Surrogate-model predictions

Compound & System & Functional & Pair binding energy for neutral pair from neutral constituents (> 0 is attractive) [eV] \\
\hline
ferroelectric orthorhombic hafnium dioxide & O$_{\mathrm{i}}$–Co$_{\mathrm{i}}$ & ML-HSE06 & 3.64 \\